O5 Si1 Y2 (P21/c, No. 14), temp. 300 K | ML-r2SCAN meta-GGA | percent of heat-carrying phonon scattering due to four-phonon processes: 8.8
C16H14ClNO (P21, No. 4) | ML-r2SCAN+rVV10 | estimated Eg^dir: 3.29 eV
Cu1 O4 Si1 Sn1 (P21, No. 4) | ML-r2SCAN+U and HSE06 | stiffness coefficient c13: 38 GPa
Ca3Sn4Zn2 (Cccm) | ML-r2SCAN meta-GGA | spectral width of the indefinite-permittivity range: 0.000 eV
PbBi2S4(001)/cubic SrZrO3(110) | ML-r2SCAN+rVV10 with HSE06 band edges | conduction band offset (film relative to the substrate): -2.03 eV
Rh4MgNiGa2 (R-3m) | ML-r2SCAN meta-GGA | imaginary part of the interband dielectric function at 3 eV: 13.0
ZnC4N4H2S6 (Pbcn, No. 60) | ML-r2SCAN meta-GGA | dimensionless Fröhlich hole–phonon coupling constant: 3.8
rhodium germanide Rh5Ge (Cmmm, No. 65) | ML-r2SCAN meta-GGA | imaginary part of the interband dielectric function at 5 eV: 6.58
Ce7ThAl8Ir8 intermetallic (Pmm2, No. 25) | ML-r2SCAN meta-GGA | lowest plasmon energy: 15.1 eV
V3O7(OH) (P21/m) | ML-r2SCAN+U | largest phonon band gap: 2361 cm-1
Ge6 N5 (P63/mcm, No. 193) | ML-r2SCAN meta-GGA | cohesive energy: 4.17 eV/atom
Ge1 Ni2 Pd18 Pt8 (I4/mmm, No. 139) | ML-r2SCAN meta-GGA | E_form (SOC): -0.07 eV/atom